Rough figures, taken from calculations and perturbed at random

approximate DFT-HSE06 run on monoclinic HfO2, V_O-Sc_Hf associate finished: (1−/2−) CTL below the CBM = 0.18 eV
approximate DFT-HSE06 run on hafnium zirconium oxide (HfZrO4) (space group No. 7), Y_Hf-Ta_Hf associate, alloy in an ordered configuration finished: pairing energy (Ta_Hf^0 + Y_Hf^1- → (Ta_Hf–Y_Hf)^1-, positive means attraction) = -0.05 eV
approximate DFT-HSE06 run on hexagonal GaN, S_N-P_N associate finished: pairing energy (EF = Ev + Eg/2, positive means attraction) = -0.33 eV
approximate DFT-HSE06 run on monoclinic ZrO2, Y_Zr-N_O associate finished: pairing energy (N_O^2+ + Y_Zr^1- → (N_O–Y_Zr)^1+, positive means attraction) = 0.92 eV
approximate DFT-HSE06 run on 4H-SiC, B_C-B_C associate finished: (0/1−) CTL below the CBM = 2.29 eV